CaBr2 (calcium bromide) (P-62m, No. 189), at 300 K by ML-r2SCAN+rVV10 => frequency below which heat is carried (90%) 143 cm-1
K2Sr3HfGe6O15 (P63/m) by ML-DFT-r2SCAN => total infrared intensity 16320 km/mol
CaMgPdSb2 (calcium magnesium palladium antimonide) (I-4m2, No. 119) by ML-DFT-r2SCAN => permittivity at 633 nm (ε1) 6
LiBeGaO3 (P-1) by ML-DFT-r2SCAN => vibrational free energy (200 K) 82 meV/atom
C48H27Si25 glass (density 1.798 g/cm³) by ML-r2SCAN+rVV10 (remark: a learned potential made the glass) => mean bond length 1.81 Å
NaMoF7 (sodium molybdenum fluoride) (Pnma, No. 62) by ML-r2SCAN shifted to the HSE06 gap => onset of direct absorption at 10 per μm 5.7 eV
SO3 (P21/c, No. 14) by ML-DFT-r2SCAN => hole Frohlich coupling 8
LiYSn6 (P4/mmm) by ML-DFT-r2SCAN => elastic constant (C11) 78 GPa
Th2SiN4 (Cmc21) by ML-r2SCAN shifted to the HSE06 gap => refractive index at 589 nm (along c) 2.7
TlSnSBr (R-3m) by ML-r2SCAN+rVV10 => hole mass (in the ab plane) 0.5 m_e
Mg12Sn8Se5S15 (Cc) by ML-DFT-r2SCAN => cohesive energy 3.7 eV/atom
Ba2Mo3H3OF10 (Cm) by ML-r2SCAN+U+rVV10 and HSE06 => largest thickness coupling k2 1.0 %